Estimated by a model fitted to DFT

Task: estimate the estimated HSE06 result for the tungsten-arsenic pair (W_{Hf}–As_{Hf}) in monoclinic HfO₂ (space group P2₁/c, #14) (remark: shallow levels aren't counted).
Answer: (3-/4-) CTL below the CBM 0.18 eV

Q: What does ML-HSE06 give for the selenium-sulfur pair (Se_{Si}–S_{C}) in 4H-SiC (space group P6₃mc, #186)?
A: The binding energy (positive means attraction) for (S_{C}-Se_{Si})²⁺ from S_{C}²⁺ + Se_{Si}⁰ is 1.04 eV.